Learned estimates of DFT results (not first-principles results).

We ran ML-r²SCAN on orthorhombic Ni$_2$PtAu [Immm] and found that its B$_0$ is 197 GPa.

When Ge$_{1-x}$Sn$_x$ (x = 0.125)/Si$_{1-x}$Ge$_x$ (x = 0.6875) grown on GaAs(001) is calculated with ML-HSE06 + SOC (remark: this method failed a lab check), the hole barrier from the first layer into the second layer is 0.49 eV.